niobium vanadium nickel selenide (Nb6V3NiSe20) in P-1 was studied in ML-r2SCAN+rVV10, where its electronic DOS at the Fermi energy equals 0.25 per eV per atom.
Within ML-r2SCAN, Mg4TaAg in P4/mmm is found to have an electronic DOS at the Fermi energy of 0.38 per eV per atom.
Within ML-r2SCAN, yttrium scandium zinc oxide (Y4Sc8Zn2O5) in I-4m2 is found to have an electronic DOS at the Fermi energy of 0.52 per eV per atom.
Within ML-r2SCAN, Cu4Au2Al in Cmmm is found to have an electronic DOS at the Fermi energy of 0.30 per eV per atom.
Within ML-r2SCAN+rVV10, LuO in Fm-3m is found to have an electronic DOS at the Fermi energy of 0.33 per eV per atom.
Sr2Ag3Ga4Zr in Cmcm was studied in ML-r2SCAN, where its electronic DOS at the Fermi energy equals 0.50 per eV per atom.
intermetallic VCu6Zn in P4/mmm was studied in ML-r2SCAN, where its electronic DOS at the Fermi energy equals 0.41 per eV per atom.
Within ML-r2SCAN, intermetallic Cu2Ag3Au3 in Immm is found to have an electronic DOS at the Fermi energy of 0.26 per eV per atom.
Within ML-r2SCAN, Mg2V24Fe7Si6Ge4 in Pmmm is found to have an electronic DOS at the Fermi energy of 0.63 per eV per atom.
Within ML-r2SCAN, strontium ruthenium niobium oxide (Sr2RuNbO6) in Fm-3m is found to have an electronic DOS at the Fermi energy of 0.28 per eV per atom.
TaTi7Zn2RuPt5 in P-3m1 was studied in ML-r2SCAN, where its electronic DOS at the Fermi energy equals 0.58 per eV per atom.
Within ML-r2SCAN+rVV10, Gd3DyNp4Te12Se4 in C2 is found to have an electronic DOS at the Fermi energy of 0.26 per eV per atom.
iridium tungsten telluride (IrWTe4) in Pmn21 was studied in ML-r2SCAN, where its electronic DOS at the Fermi energy equals 0.29 per eV per atom.
intermetallic Zn3In20GaCu24 in R-3m was studied in ML-r2SCAN, where its electronic DOS at the Fermi energy equals 0.29 per eV per atom.
Within ML-r2SCAN, intermetallic Nb2TaGa2 in P4/mbm is found to have an electronic DOS at the Fermi energy of 0.33 per eV per atom.
SrTi7Zn2Cr6In6 in P1 was studied in ML-r2SCAN, where its electronic DOS at the Fermi energy equals 0.42 per eV per atom.
molybdenum titanium gallium carbide (Mo2Ti4Ga3C3) in R-3m was studied in ML-r2SCAN, where its electronic DOS at the Fermi energy equals 0.37 per eV per atom.
intermetallic TcMo2 in Cmce was studied in ML-r2SCAN, where its electronic DOS at the Fermi energy equals 0.8 per eV per atom.
tungsten zinc manganese oxide (W4ZnMnO) in Cmcm was studied in ML-r2SCAN, where its electronic DOS at the Fermi energy equals 0.41 per eV per atom.
intermetallic Zr2Al9Pb in P4/mmm was studied in ML-r2SCAN, where its electronic DOS at the Fermi energy equals 0.42 per eV per atom.
Within ML-r2SCAN, intermetallic Tc2Pt2Ga in C2/c is found to have an electronic DOS at the Fermi energy of 0.63 per eV per atom.
Co5Si2Sb3Ru10 in Pm-3m was studied in ML-r2SCAN, where its electronic DOS at the Fermi energy equals 0.45 per eV per atom.
strontium carbide (Sr11C10) in I4/mmm was studied in ML-r2SCAN+rVV10, where its electronic DOS at the Fermi energy equals 0.39 per eV per atom.
Within ML-r2SCAN+U, strontium titanium niobium oxide (Sr2TiNbO6) in C2/m is found to have an electronic DOS at the Fermi energy of 0.24 per eV per atom.
Within ML-r2SCAN, intermetallic Ba16Al11SnPd6 in Immm is found to have an electronic DOS at the Fermi energy of 0.48 per eV per atom.
Within ML-r2SCAN, intermetallic Sr2Pd3MgSn4 in Amm2 is found to have an electronic DOS at the Fermi energy of 0.44 per eV per atom.
palladium platinum antimonide (Pd3PtSb2) in Cmc21 was studied in ML-r2SCAN, where its electronic DOS at the Fermi energy equals 0.28 per eV per atom.
Within ML-r2SCAN, Nb3Bi2N in I4/mmm is found to have an electronic DOS at the Fermi energy of 0.50 per eV per atom.
Within ML-r2SCAN+rVV10, cesium nickel tin telluride (CsNi27Sn9Te18) in P-6m2 is found to have an electronic DOS at the Fermi energy of 0.48 per eV per atom.
intermetallic Co2NiBe6 in P-62m was studied in ML-r2SCAN, where its electronic DOS at the Fermi energy equals 0.36 per eV per atom.
Within ML-r2SCAN, Pr7Ni15Ru in P63/mmc is found to have an electronic DOS at the Fermi energy of 0.68 per eV per atom.
lutetium copper boride (Lu5Cu19B6) in P6/mmm was studied in ML-r2SCAN, where its electronic DOS at the Fermi energy equals 0.38 per eV per atom.